Machine-learning estimates, not calculations

When the Al(001)/B-type pentoxide-type Ta2O5(111) interface is calculated with ML-r²SCAN+rVV10 (remark: this method failed a lab check: a work of adhesion's change between two substrates), the work of separation is 0.97 J/m².

We ran ML-r²SCAN+rVV10 on R-3c NaNO3(10-11) on Pnma Sr2Sn(100) and found that its work of separation is 0.86 J/m².

We ran ML-r²SCAN+rVV10 on K3OI(110) [Pm-3m] grown on Gd2O3(110) [Ia-3] and found that its work of separation is 1.47 J/m².

We ran ML-r²SCAN+rVV10 on MnPt(101) [P4/mmm] grown on Ag2O(110) [Pn-3m] (remark: this method failed a lab check: work of separation) and found that its work of separation is 2.61 J/m².

We ran ML-r²SCAN+rVV10 on SrO(100) [Fm-3m] grown on Ca4As2O(001) [I4/mmm] and found that its work of separation is 0.68 J/m².

We ran ML-r²SCAN+rVV10 on Be(10-10) [P63/mmc] grown on FePt(100) [P4/mmm] and found that its work of separation is 5.23 J/m².

When Fe(111) [Im-3m] grown on PtSi(100) [Pnma] is calculated with ML-r²SCAN+rVV10, the work of separation is 4.3 J/m².

When Ru(0001) [P63/mmc] grown on LaRu2(100) [Fd-3m] is calculated with ML-r²SCAN+rVV10, the work of separation is 3.89 J/m².

We ran ML-r²SCAN+rVV10 on Cd(0001) on KCl(001) (rock salt structure) (remark: this method failed a lab check: a work of adhesion's change between two substrates) and found that its work of separation is 0.28 J/m².

When BAs(110) [F-43m] grown on ScF3(110) [Pm-3m] is calculated with ML-r²SCAN+rVV10, the work of separation is 0.84 J/m².

We ran ML-r²SCAN+rVV10 on R3m NiS(02-21) on I-42d CuAlTe2(103) (remark: this method failed a lab check: work of separation) and found that its work of separation is 1.07 J/m².

We ran ML-r²SCAN+rVV10 on YPt3(110) [Pm-3m] grown on LaYO3(100) [Pnma] (remark: this method failed a lab check: work of separation) and found that its work of separation is 2.29 J/m².

We ran ML-r²SCAN+rVV10 on B13C2(01-12) [R-3m] grown on ZnS(110) [F-43m] (remark: this method failed a lab check: work of separation) and found that its work of separation is 1.96 J/m².

When P63/m Ti3Se4(10-10) on Fd-3m Ti2C(110) is calculated with ML-r²SCAN+rVV10, the work of separation is 2.41 J/m².

We ran ML-r²SCAN+rVV10 on Pnnm RuSb2(010) on C2/c LaNbO4(110) and found that its work of separation is 0.48 J/m².

We ran ML-r²SCAN+rVV10 on YbHg(110) [Pm-3m] grown on Y2O3(110) [Ia-3] (remark: this method failed a lab check: work of separation) and found that its work of separation is 1.83 J/m².